Rough figures, taken from calculations and perturbed at random

compound & symmetry & system & theory & result \\
\hline
anatase TiO2 & I41/amd & complex of a missing O atom and a vacancy on the Ti site & approximate HSE06 & binding energy evaluated at the conduction band's bottom 1.42 eV \\
Hf0.5Zr0.5O2 in hafnia's polar orthorhombic form, with Hf and Zr in alternate (001) planes & - & Sc_Hf-V_O complex & approximate HSE06 & association energy for Sc_Hf(-1) + v_O(-2) → Sc_Hf–v_O(-3) -0.56 eV \\